Predictions of a model fitted to DFT for real and hypothetical materials (not simulated directly)

InAlAs (In content 75%)/CdS heterostructure, pseudomorphic on GaAs(001) by ML-HSE06 + SOC (remark: this method failed a lab check) => CBO (CdS − In0.75Al0.25As) -0.3 eV
ML GaSe on a Cu3Au(111) electrode by ML-r2SCAN+rVV10 => ideal work of separation (unrelaxed) 0.6 J/m²